Estimated by a model fitted to DFT

## PtSn (10-10) [P6<sub>3</sub>/mmc]/Zr<sub>3</sub>Te (110) [I-4]
estimated r2SCAN+rVV10 results
work of separation W<sub>sep</sub>: 3.7 J m-2

## YPt<sub>2</sub> (110) [Fd-3m]/CaTe (100) [Fm-3m]
estimated r2SCAN+rVV10 results
remark: this method failed a lab check: work of separation
work of separation W<sub>sep</sub>: 1.35 J m-2

## Pnma CaH2(001) on P-3m1 Pd3P2S8(0001)
estimated r2SCAN+rVV10 results
work of separation W<sub>sep</sub>: 0.24 J m-2

## LiPd (10-10) [P-6m2]/NiAl (110) [Pm-3m]
estimated r2SCAN+rVV10 results
work of separation W<sub>sep</sub>: 3.53 J m-2

## interface between Sr (111) and V<sub>2</sub>C (110)
estimated r2SCAN+rVV10 results
remark: this method has passed no lab check, and failed one on pairs that react
work of separation W<sub>sep</sub>: 2.07 J m-2

## P63/mmc Sr(0001) on Pm-3m CuAu3(111)
estimated r2SCAN+rVV10 results
work of separation W<sub>sep</sub>: 2.3 J m-2

## SrPd<sub>2</sub> (100) [Fd-3m]/InAs (100) [F-43m]
estimated r2SCAN+rVV10 results
remark: this method failed a lab check: work of separation
work of separation W<sub>sep</sub>: 2.08 J m-2

## P63/mmc LiO(10-10) on Cmcm CaPtO3(010)
estimated r2SCAN+rVV10 results
work of separation W<sub>sep</sub>: 2.24 J m-2

## HoTe (100) [Fm-3m]/YGa<sub>2</sub> (11-20) [P6/mmm]
estimated r2SCAN+rVV10 results
work of separation W<sub>sep</sub>: 1.37 J m-2

## ZrW<sub>2</sub> (100) [Fd-3m]/CaSnO<sub>3</sub> (100) [Pnma]
estimated r2SCAN+rVV10 results
remark: this method failed a lab check: work of separation
work of separation W<sub>sep</sub>: 3.31 J m-2

## interface between Mo (110) and 4H-type SiC (10−10)
estimated r2SCAN+rVV10 results
remark: this method failed its lab check
work of separation W<sub>sep</sub>: 3.85 J m-2

## YGa<sub>2</sub> (0001) [P6/mmm]/YPt<sub>3</sub> (110) [Pm-3m]
estimated r2SCAN+rVV10 results
work of separation W<sub>sep</sub>: 4.29 J m-2